Calculated results with some random noise added

| Crystal | Space group | Case | Method | Result |
|---|---|---|---|---|
| 4H-SiC | - | Cl_C-Mg_Si complex | approximate HSE06 | 0/-1 charge-state transition energy above the VBM 3.32 eV |
| monoclinic ZrO2 | P2_1/c, #14 | vanadium hopping between interstitial positions, monoclinic, charge state +5 | approximate HSE06 | migration barrier Em in the [1 0 1] direction 2.53 eV |